Crystal & Theory & Remark & Interfacial work of separation [J/m2] \\
\hline
interface between Sb(0001) and TaC(001) (rock salt structure) & ML-r2SCAN+rVV10 & this method failed a lab check & 0.72 \\
interface between Os(0001) and GaPO4(01−12) (berlinite structure) & ML-r2SCAN+rVV10 & this method failed a lab check & 1.39 \\
Fe(110) on VN(110) (rock salt structure) & ML-r2SCAN+rVV10 & this method failed a lab check & 4.06 \\
interface between Pd(001) and Li2CO3(001) (zabuyelite structure) & ML-r2SCAN+rVV10 & this method failed a lab check & 0.54 \\
interface between Au(001) and Y2Si2O7(110) (thortveitite structure) & ML-r2SCAN+rVV10 & this method failed a lab check & 0.77 \\
W(110) on MoB(110) (α-MoB structure) & ML-r2SCAN+rVV10 & this method failed a lab check & 4.93 \\
interface between Pd(001) and BaO-ended BaTiO3(001) (cubic perovskite structure) & ML-r2SCAN+rVV10 & this method failed a lab check & 0.96 \\
interface between Ni(111) and W2C(111) (ζ-Fe2N structure) & ML-r2SCAN+rVV10 & this method failed a lab check & 3.96 \\
Li(110) on Y-ended YB2(11−21) (aluminium diboride structure) & ML-r2SCAN+rVV10 & this method failed a lab check & 1.51 \\
TiAl(101) on Sn-ended Zr2SnC(0001) (211 MAX structure) & ML-r2SCAN+rVV10 & this method failed a lab check & 2.70 \\
interface between Ir(001) and YTaO4(−111) (M′-fergusonite structure) & ML-r2SCAN+rVV10 & this method failed a lab check & 1.44 \\
interface between Sb(0001) and V2O5(001) (shcherbinaite structure) & ML-r2SCAN+rVV10 & this method failed a lab check & 0.41 \\
Pb(111) on LiCl(001) (rock salt structure) & ML-r2SCAN+rVV10 & this method failed a lab check & 0.24 \\
interface between Ga(010) and Hf-ended SrHfO3(101) (orthorhombic perovskite structure) & ML-r2SCAN+rVV10 & this method failed a lab check & 1.09 \\
interface between Fe(110) and TiAl-ended Ti3AlC(111) (antiperovskite structure) & ML-r2SCAN+rVV10 & this method failed a lab check & 4.91 \\
interface between TiN(001) and HfC(110) (rock salt structure) & ML-r2SCAN+rVV10 & this method failed a lab check & 2.92 \\